All values below are estimates from a machine-learned model of what the named method would give, not calculations or measurements. Some random noise has been added.

At the ML-r2SCAN level, the dopant segregation energy (best interface site relative to the semiconductor interior, negative if the interface is preferred) for a single Ni interstitial at an interface site in the Ru2Si/Ge(110) stack (remark: an idealized interface) is about -2.3 eV.
We report the ML-r2SCAN segregation energy per dopant atom for interstitial Ti at the SiGe(110) face beneath a layer of Gd (remark: an idealized interface) as about -3.8 eV.
ML-r2SCAN bulk-to-interface segregation energy for a single N interstitial at the interface between Mo3Ge and Ge(001) (remark: an idealized interface): -2.0 eV.
The short answer is that the ML-r2SCAN segregation energy (dopant energy at the best interface site minus that inside the semiconductor) for one Al atom in an interstitial position where amorphous HfO1.22N0.52 meets SiGe(001) (remark: an idealized interface; a learned potential made the glass) is -4.11 eV.
Evaluating the dopant segregation energy (positive if the dopant prefers the semiconductor interior to every interface site) for a single Fe interstitial at the buried interface of CuGa2-covered Si(111) (remark: an idealized interface) with ML-r2SCAN gives -1.0 eV.
With exchange and correlation described by ML-r2SCAN, the interface segregation energy for an interstitial Co atom at the junction of alpha-FeSi2 and SiGe(001) (remark: an idealized interface) is about -2.2 eV.
When an interstitial Sc atom located at the Si(110)/NiSi2 boundary (remark: an idealized interface) is treated with ML-r2SCAN, the bulk-to-interface segregation energy is about -1.6 eV.
For the Sb_Si substitutional defect at the interface that Si(110) forms with Pt7Cu (remark: an idealized interface), the interfacial segregation energy (energy at the preferred interface site, taking the semiconductor interior as zero) expected from ML-r2SCAN is -1.0 eV.
The ML-r2SCAN prediction for the segregation energy per atom (most stable interface position minus a position inside the semiconductor) of P on the Si sublattice placed at the amorphous TiO2-on-Si(001) interface (remark: an idealized interface; a learned potential made the glass) is -0.5 eV.
